Compound; Functional; Remark; Work of separation [J/m²]
tetragonal SnO2(100)/hexagonal BN(0001) junction; ML-r²SCAN+rVV10; this method failed a lab check; 0.27
orthorhombic KCuO2(010)/trigonal Co2AlSi2(01-11) junction; ML-r²SCAN+rVV10; this method failed a lab check; 0.46
cubic BaF2(110)/orthorhombic RbO(013) junction; ML-r²SCAN+rVV10; this method failed a lab check; 0.44
tetragonal ZnSnP2(110)/cubic BaZrO3(100) junction; ML-r²SCAN+rVV10; this method failed a lab check; 0.75
cubic Laves phase LuIr2(100)/fcc Cu(111) junction, fit 2; ML-r²SCAN+rVV10; this method failed a lab check; 3.47
hexagonal WN(10-10)/tetragonal CuGaSe2(101) junction; ML-r²SCAN+rVV10; this method failed a lab check; 0.53
orthorhombic InS(100)/monoclinic La2Si2O7(011) junction; ML-r²SCAN+rVV10; this method failed a lab check; 0.34
cubic TiN(100)/rhombohedral RbLuO2(10-14) junction; ML-r²SCAN+rVV10; this method failed a lab check; 0.81
cubic C(110)/hexagonal AlN(11-20) junction, fit 2; ML-r²SCAN+rVV10; this method failed a lab check; 2.41
monoclinic MoO2(010)/tetragonal TeO2(101) junction; ML-r²SCAN+rVV10; this method failed a lab check; 0.60
cubic SrMg(110)/hexagonal MoSe2(0001) junction, fit 2; ML-r²SCAN+rVV10; this method failed a lab check; 0.83
Fm-3m Pt(100) on Pm-3m RbGeI3(100); ML-r²SCAN+rVV10; this method failed a lab check; 1.67
cubic SrO(100)/tetragonal TeO2(110) junction; ML-r²SCAN+rVV10; this method failed a lab check; 0.91
cubic Ca(110)/trigonal MgI2(0001) junction; ML-r²SCAN+rVV10; this method failed a lab check; 0.20
tetragonal MnPd(001)/Co2Si-type Ni2Ge(100) junction; ML-r²SCAN+rVV10; this method failed a lab check; 3.42
cubic AlSb(110)/monoclinic Ni3Sn4(100) junction; ML-r²SCAN+rVV10; this method failed a lab check; 1.90